AgCoGa2S4 (silver cobalt gallium sulfide) in #82; ML-r2SCAN meta-GGA (remark: without LO-TO splitting); maximum zone-center phonon frequency (no LO-TO splitting) 351 cm-1
C18H18O4S2 in #5; ML-r2SCAN meta-GGA (remark: without LO-TO splitting); maximum zone-center phonon frequency (no LO-TO splitting) 3205 cm-1
GeSTe in #25; ML-r2SCAN+rVV10 (remark: without LO-TO splitting); maximum zone-center phonon frequency (no LO-TO splitting) 371 cm-1
AgHg2AlO4 (silver mercury aluminum oxide) in #121; ML-r2SCAN+rVV10 (remark: without LO-TO splitting); maximum zone-center phonon frequency (no LO-TO splitting) 731 cm-1
Zn3MoO5 (zinc molybdenum oxide) in #36; ML-r2SCANh (remark: without LO-TO splitting); maximum zone-center phonon frequency (no LO-TO splitting) 767 cm-1
MgSn(TaO4)2 in C2/m; ML-r2SCAN meta-GGA (remark: without LO-TO splitting); maximum zone-center phonon frequency (no LO-TO splitting) 864 cm-1
FrScTi2O6 (francium scandium titanium oxide) in #26; ML-PBE0 (remark: without LO-TO splitting); maximum zone-center phonon frequency (no LO-TO splitting) 841 cm-1
BaV10S15 in Cmce; ML-r2SCAN+U (remark: without LO-TO splitting); maximum zone-center phonon frequency (no LO-TO splitting) 418 cm-1
Ni5Sn7 in I4mm; ML-r2SCAN meta-GGA (remark: without LO-TO splitting); maximum zone-center phonon frequency (no LO-TO splitting) 236 cm-1
SrBe4O5 in Cmm2; ML-r2SCAN meta-GGA (remark: without LO-TO splitting); maximum zone-center phonon frequency (no LO-TO splitting) 1003 cm-1
CaBi2MnO6 (calcium bismuth manganese oxide) in #146; ML-r2SCAN+U (remark: without LO-TO splitting); maximum zone-center phonon frequency (no LO-TO splitting) 648 cm-1
ZrMnAl2 intermetallic in #63; ML-r2SCAN meta-GGA (remark: without LO-TO splitting); maximum zone-center phonon frequency (no LO-TO splitting) 369 cm-1
KTaS3 (potassium tantalum sulfide) in #160; ML-r2SCAN meta-GGA (remark: without LO-TO splitting); maximum zone-center phonon frequency (no LO-TO splitting) 406 cm-1
Tl3FeF6 (thallium iron fluoride) in #14; ML-r2SCAN+U (remark: without LO-TO splitting); maximum zone-center phonon frequency (no LO-TO splitting) 491 cm-1
O10Se24W2Zn12Zr9 in #186; ML-r2SCANh (remark: without LO-TO splitting); maximum zone-center phonon frequency (no LO-TO splitting) 622 cm-1
BaLaAgTe3 (barium lanthanum silver telluride) in #63; ML-r2SCAN+rVV10 (remark: without LO-TO splitting); maximum zone-center phonon frequency (no LO-TO splitting) 143 cm-1
CrK4O6Sb in #5; ML-r2SCAN+U (remark: without LO-TO splitting); maximum zone-center phonon frequency (no LO-TO splitting) 595 cm-1
K14Ca2O9 in P-3; ML-r2SCAN meta-GGA (remark: without LO-TO splitting); maximum zone-center phonon frequency (no LO-TO splitting) 429 cm-1
BaIn2O2Te2 in #66; ML-r2SCAN+rVV10 (remark: without LO-TO splitting); maximum zone-center phonon frequency (no LO-TO splitting) 547 cm-1
P2Se2S in R-3m; ML-HSE06+D3 (remark: without LO-TO splitting); maximum zone-center phonon frequency (no LO-TO splitting) 376 cm-1
Cs2MnSiO4 in Cmc21; ML-r2SCAN+U (remark: without LO-TO splitting); maximum zone-center phonon frequency (no LO-TO splitting) 956 cm-1
KNa11BiNb3O16 in Cm; ML-r2SCAN meta-GGA (remark: without LO-TO splitting); maximum zone-center phonon frequency (no LO-TO splitting) 740 cm-1
TaGa6Fe intermetallic in #123; ML-r2SCAN meta-GGA (remark: without LO-TO splitting); maximum zone-center phonon frequency (no LO-TO splitting) 269 cm-1
Ca2Ag2BiSb (calcium silver bismuth antimonide) in #6; ML-r2SCAN+rVV10 (remark: without LO-TO splitting); maximum zone-center phonon frequency (no LO-TO splitting) 192 cm-1